Estimates, from a fitted model

# ML-estimated bulk modulus [GPa]; ML-estimated Debye θ [K]
Tm1.94Tb0.06O3, 150 390
Co2Cu3, 150 377
Zr2CdC, 118 365
InSbSe3, 33.5 175
CsNa2CaF5, 37.4 324
CePt2P2, 134 260
CMg5Si, 64 582
GePb2S3, 39.6 194
RbIr, 28.1 119
Yb3Tl2I11, 13.3 95.8
Cu1.746Li0.054Se, 77 221
Mo5Sb6, 122 318
BaNi2Ga9, 77 290
CsGaO2, 69 292
zinc hydride, 23.2 326
Ba(LiO)2, 71 414
Hf3SiO8, 238 476
SrLiF3, 79 470
Na2WO2Cl4, 16.9 188
CeIO4, 70 303
Sr5Al3F19, 65 395
Ir5Ge4, 206 266
TbTe2, 64 207
Pd3Bi, 138 195
thulium trihydride, 91 426
BaP6O4 (No. 15), 31.3 296
Zn2CO4, 101 396
scandium(III) selenide, 56 297
MgZnSbF, 56 249
Zr6C5, 199 618
Mn2Zn2CoSe2O2, 70 250
Mn2NiS4 (No. 141), 68 347